Surrogate-model predictions

Fd-3m ZrMo2(100) on Pmmn CuTe(001)
functional: ML-r2SCAN+rVV10
work of separation: 2.56 J/m²